LaCu3 [Pm-3n, no. 223] / ML-DFT-r2SCAN / lowest plasmon: 11.8 eV
ScAgPt3Au3 [P-3m1, no. 164] / ML-DFT-r2SCAN / lowest plasmon: 17.2 eV
Cu6GdAs [P-31m, no. 162] / ML-DFT-r2SCAN / lowest plasmon: 14.1 eV
ZrRh2 [Pnma, no. 62] / ML-DFT-r2SCAN / lowest plasmon: 11.2 eV